A fitted model's guesses:

Task: estimate the ML-DFT-r2SCAN result for Nb3SnB2 [No. 194].
Answer: shear elastic modulus 108 GPa

Q: What does ML-r2SCAN with HSE06's shift give for a-Si-P-K-Al-O (cation ratio Si:P:K:Al = 46:33:15:6) (remark: a learned potential made the glass; this method failed a lab check)?
A: The predicted E_Tauc is 7.28 eV.

Q: What does ML-r2SCAN with HSE06 band edges give for a RhTe contact to Si(111), with interfacial Mg (remark: this method failed a lab check)?
A: The Schottky barrier height for electrons is 0.52 eV.

Task: estimate the ML-DFT-HSE06 result for CeVO4Cl(110) surface [No. 12] (from the bulk band edges).
Answer: ionization potential 8.89 eV

Task: estimate the ML-DFT-r2SCAN result for RuMnPt4 [No. 12].
Answer: formation energy from the elements -0.26 eV per atom

Task: estimate the ML-DFT-r2SCAN result for KGaW2O8 [No. 15].
Answer: low-frequency dielectric constant 8.4

Q: What does ML-r2SCAN with HSE06 band edges give for Co_Al in Al2Mo3O12 [No. 60] (remark: further charges may be stable)?
A: The E(+/0) - E_VBM is 1.08 eV.

Task: estimate the ML-DFT-r2SCAN result for Ba2Ca3Si2N6(110) surface [No. 12].
Answer: ionization potential 2.07 eV

Task: estimate the ML-DFT-r2SCAN result for CsRb4ReO6 [C2/m].
Answer: effective mass of electrons 1.19 m₀

Task: estimate the ML-DFT-r2SCAN result for Mg3GeN3 [No. 148].
Answer: hole effective mass mp* 1.37 m₀

Task: estimate the ML-DFT-r2SCAN result for Ca5Mg4Au [No. 166].
Answer: plasma energy ħω_p 4.75 eV

Q: What does ML-r2SCAN with HSE06 band edges give for a RhPb2 contact to BAs(001) (remark: this method failed a lab check)?
A: The Schottky barrier height for electrons is 1.43 eV.

Q: What does ML-r2SCAN+rVV10 give for Im-3m Nb(110) on P-3m1 PdTe2(0001) (remark: this method failed a lab check)?
A: The interfacial work of separation is 2.60 J/m^2.

Task: estimate the ML-RPBE result for the (01-18) surface of Hf2Sb [R32].
Answer: CO adsorption energy using the revised PBE functional of Hammer, Hansen and Nørskov -2.62 eV

Task: estimate the ML-r2SCAN+rVV10 with HSE06 band edges result for Li_i in Li4SrAs2 [No. 160] (at the defect's most favorable μ limit) (remark: further charges may be stable).
Answer: formation energy (EF = Eg/2) 0.30 eV

Q: What does ML-DFT-r2SCAN give for LaIr2GaP [No. 129]?
A: The formation energy from the elements is -1.01 eV per atom.

Task: estimate the ML-DFT-HSE06 result for V_O in Na3Sr7Sn3Bi3O19 [No. 8] (remark: further charges may be stable).
Answer: E(+/0) - E_VBM 1.68 eV

Q: What does ML-DFT-r2SCAN give for AlOBr [No. 129]?
A: The effective mass of electrons is 0.37 m₀.

Task: estimate the ML-r2SCAN+rVV10 result for the (102) surface of Cu2AgAu [P4/mmm].
Answer: surface energy 1.48 J/m^2

Q: What does ML-DFT-r2SCAN give for Ba3IrAu(100) surface [No. 11]?
A: The CO adsorption energy (r2SCAN) is -1.29 eV.

Q: What does ML-r2SCAN+rVV10 with HSE06 band edges give for tetragonal CuGaS2(110) on a SiO2(100) [P4_12_12] substrate?
A: The band offset VBM(CuGaS2) − VBM(SiO2) is 3.08 eV.

Q: What does ML-DFT-r2SCAN give for La2MgZn6Au [No. 156]?
A: The formation energy from the elements is -0.38 eV per atom.

Q: What does ML-r2SCAN+rVV10 give for a-Zr-Hf-Nb-O (cation ratio Zr:Hf:Nb = 36:35:29) (remark: a learned potential made the glass)?
A: The ΔEf is -3.43 eV per atom.

Q: What does ML-r2SCAN with HSE06 band edges give for N_O in BaSi(PO4)2 [No. 12] (remark: further charges may be stable)?
A: The E(0/−) - E_VBM is 2.82 eV.

Q: What does ML-r2SCAN on a learned potential's paths give for V_O migration in C6H14N8O2 [No. 15] (ion charge: -2, path: the easiest)?
A: The activation energy for migration is 1.27 eV.

Task: estimate the ML model of the study of adsorption in HSE06 (starting from r2SCAN+rVV10's structures) result for Rb3ScTl2S5(0001) surface [No. 166].
Answer: CO adsorption energy (HSE06) -0.16 eV

Q: What does ML-DFT-r2SCAN give for NaLiC12(10-14) surface [No. 191]?
A: The E_vac − EF is 3.41 eV.

Q: What does ML-DFT-r2SCAN give for the Al_Sc–Sc_Al double antisite in ScAl10B3N14 [No. 8] (charge: 0)?
A: The formation energy of a pair of neighbouring anti-site defects is -0.99 eV.

Q: What does ML-DFT-r2SCAN give for the a-SiO2/a-HfO2 interface with Ti–Ra oxide interlayer (cation ratio 75:25) (remark: a learned potential made the glass; this method failed a lab check; the HfO2 is largely crystalline)?
A: The shift in threshold voltage is -0.479 V.

Task: estimate the ML-DFT-r2SCAN result for a-Al-Pb-Sn-O (cation ratio Al:Pb:Sn = 65:26:9) (remark: a learned potential made the glass).
Answer: static relative permittivity 12.1

Q: What does ML-r2SCAN+rVV10 with HSE06 band edges give for P63/mmc Ta4AlC3(0001) on Pnma GdScO3(001) (remark: this method failed a lab check; 4f levels left out)?
A: The Schottky barrier height for electrons is 2.13 eV.

Task: estimate the ML-DFT-r2SCAN result for GdGe2Bi3C2O14 [No. 2].
Answer: hole effective mass mp* 4.3 m₀